Neither calculated nor measured, every value below is a machine-learned model's estimate of what the named method would find. Some random noise has been added.

Our ML-estimated r2SCAN+rVV10 estimate of the relaxed work of separation (cost per unit area of detaching the film, with the impurity on the more favourable face) for a layer of Nb(110) on a substrate of ZrO2(100) (polar orthorhombic hafnia structure) with H at an areal density of 10.4 nm^-2 sandwiched between them (remark: this method failed a lab check: a work of adhesion's change between two substrates) is about 1.7 J/m2.
For the interfacial dopant segregation energy for an interstitial H atom at the interface of Co on Si(001) (remark: an idealized interface), the ML-estimated r2SCAN value is -0.9 eV.
For one Sb atom in place of a host Zn atom directly beside Cl occupying one Se site in zinc-blende ZnSe, we find the ML-estimated HSE06 binding energy (neutral pair relative to its separate neutral parts, positive if bound) to be about 1.36 eV.
For MoS2 (P63/mmc) containing Zr on the Mo sublattice and the F_S substitutional defect as nearest neighbours, ML-estimated HSE06 gives the pair binding strength (energy by which the neutral pair lies below its separate neutral constituents) as 1.45 eV.
Based on ML-estimated r2SCAN, the solute segregation energy (energy with the dopant at its preferred interface site less that with it in the semiconductor) for Te at a site normally held by Ge at the boundary between Ge(111) and a film of Pd2Si (remark: an idealized interface) is estimated at -2.2 eV.
Based on ML-estimated r2SCAN, the segregation energy (final minus initial energy as the dopant leaves the semiconductor interior for the best interface site) for a substitutional As atom where LaGa2 meets Si(001) (remark: an idealized interface) is estimated at -1.1 eV.
For Ni at an interstitial site located at the Si(110)/Ga boundary (remark: an idealized interface), we find the ML-estimated r2SCAN segregation energy (best interface site versus semiconductor bulk, negative values favour pile-up) to be -1.3 eV.
The ML-estimated HSE06 defect binding energy (pair and separate parts all uncharged, positive means bound) for SiGe (F-43m) with the Co_Si substitutional defect sitting right next to one Cd atom in place of a host Ge atom is 0.21 eV.
We report the ML-estimated r2SCAN+rVV10 relaxed work of separation (cost per unit area of detaching the film, with the impurity on the more favourable face) for a layer of In(101) on a substrate of rock salt-type LiF(001) with 5.4 atoms of Cl per square nanometre sandwiched between them (remark: this method failed a lab check: a work of adhesion's change between two substrates) as 0.39 J/m².
At the ML-estimated HSE06 level, the binding energy (neutral pair relative to its separate neutral parts, positive if bound) for substitutional Ru and Cl on a host lattice site in adjacent positions in the diamond lattice is about 5.0 eV.
The ML-estimated r2SCAN number for the interfacial segregation energy (energy at the preferred interface site, taking the semiconductor interior as zero) of the N interstitial placed at the YGe-on-Si(001) interface (remark: an idealized interface) is -2.3 eV.
